Surrogate-model predictions

cubic BeS(100)/tetragonal ZrO₂(100) | ML-estimated r2SCAN+rVV10 | work of separation per unit area: 1.97 J/m²
P4/mmm FePt(101) on I-42d CuGaS2(103) | ML-estimated r2SCAN+rVV10 (remark: this method failed a lab check: work of separation) | work of separation per unit area: 1.95 J/m²
Fm-3m Co2FeAl(100) on Imm2 Cu2GeTe3(010) | ML-estimated r2SCAN+rVV10 | work of separation per unit area: 2.19 J/m²
cubic Ir(111)/orthorhombic LaGaO₃(110) | ML-estimated r2SCAN+rVV10 (remark: this method failed a lab check: work of separation) | work of separation per unit area: 1.49 J/m²
tetragonal K₂MgH₄(001)/hexagonal MoSe₂(0001) | ML-estimated r2SCAN+rVV10 | work of separation per unit area: 0.29 J/m²
cubic TbHg(111)/orthorhombic AlGaN₂(110) [wurtzite (10-10)] | ML-estimated r2SCAN+rVV10 (remark: this method failed a lab check: work of separation) | work of separation per unit area: 2.41 J/m²
cubic HfW₂(100)/hexagonal Ta₂GaC(0001) | ML-estimated r2SCAN+rVV10 | work of separation per unit area: 5.08 J/m²
Im-3m V(100) on Fm-3m Ir(110) | ML-estimated r2SCAN+rVV10 | work of separation per unit area: 6.12 J/m²
P63/mmc Be(0001) on Pm-3m YbIn(110) | ML-estimated r2SCAN+rVV10 | work of separation per unit area: 2.25 J/m²
hexagonal VB₂(101̄1)/hexagonal Ti(0001) | ML-estimated r2SCAN+rVV10 | work of separation per unit area: 5.22 J/m²
P63/mmc Er(10-11) on P63mc GaN(10-10) | ML-estimated r2SCAN+rVV10 (remark: this method failed a lab check: work of separation) | work of separation per unit area: 3.24 J/m²
I4/mmm TiH2(101) on Fm-3m NaCl(110) | ML-estimated r2SCAN+rVV10 (remark: this method failed a lab check: work of separation) | work of separation per unit area: 0.37 J/m²
tetragonal BaAu₂O₄(112)/monoclinic HfSe₃(001) | ML-estimated r2SCAN+rVV10 | work of separation per unit area: 1.18 J/m²
orthorhombic BaPd(010)/tetragonal MnPt(001) | ML-estimated r2SCAN+rVV10 | work of separation per unit area: 1.8 J/m²
tetragonal BaNb₄O₆(001)/cubic YB₁₂(110) | ML-estimated r2SCAN+rVV10 | work of separation per unit area: 1.58 J/m²
hexagonal ZrTe(112̄0)/cubic Ag(111) | ML-estimated r2SCAN+rVV10 | work of separation per unit area: 1.45 J/m²
cubic Fe(100)/orthorhombic Nb₂C(100) | ML-estimated r2SCAN+rVV10 | work of separation per unit area: 3.74 J/m²
P63/mmc Nd(0001) on Pm-3m NiAl(111) | ML-estimated r2SCAN+rVV10 | work of separation per unit area: 3.23 J/m²
orthorhombic Co₂Si(100)/orthorhombic ZrSi₂(010) | ML-estimated r2SCAN+rVV10 | work of separation per unit area: 5.83 J/m²
Cmcm ScGe(010) on Pm-3m TbHg(110) | ML-estimated r2SCAN+rVV10 | work of separation per unit area: 1.88 J/m²
I-42d ZnSiAs2(100) on I-4 Cu2ZnSnSe4(100) | ML-estimated r2SCAN+rVV10 | work of separation per unit area: 1.51 J/m²
hexagonal Hf(0001)/cubic TmIn₃(111) | ML-estimated r2SCAN+rVV10 | work of separation per unit area: 2.96 J/m²
hexagonal NbN(101̄0)/tetragonal ZnIn₂Se₄(001) | ML-estimated r2SCAN+rVV10 (remark: this method failed a lab check: work of separation) | work of separation per unit area: 0.59 J/m²
hexagonal Mg(101̄1)/orthorhombic V₂C(110) | ML-estimated r2SCAN+rVV10 | work of separation per unit area: 2.46 J/m²
TiAl(101) in contact with lithium niobate-type LiTaO₃(112̄0) | ML-estimated r2SCAN+rVV10 (remark: this method failed a lab check: a work of adhesion's change between two substrates) | interface separation energy: 2.08 J/m²
P63/mmc MnAs(10-10) on Pm-3m Rb3AuO(110) | ML-estimated r2SCAN+rVV10 (remark: this method failed a lab check: work of separation) | work of separation per unit area: 0.51 J/m²
orthorhombic Pb₂OClF(001)/tetragonal GeO₂(101) | ML-estimated r2SCAN+rVV10 | work of separation per unit area: 0.96 J/m²
cubic Ir₃Ge₇(100)/cubic CdS(100) | ML-estimated r2SCAN+rVV10 (remark: this method failed a lab check: work of separation) | work of separation per unit area: 1.45 J/m²
tetragonal BaHBr(001)/cubic Li₃Sb(100) | ML-estimated r2SCAN+rVV10 | work of separation per unit area: 0.57 J/m²
cubic MgO(100)/orthorhombic Rb₂S₃(010) | ML-estimated r2SCAN+rVV10 | work of separation per unit area: 0.4 J/m²
Fm-3m YH2(111) on R-3m Ti5Al2C3(0001) | ML-estimated r2SCAN+rVV10 | work of separation per unit area: 2.28 J/m²
cubic VTc(111)/W(110) [Im3̄m] | ML-estimated r2SCAN+rVV10 | work of separation per unit area: 5.14 J/m²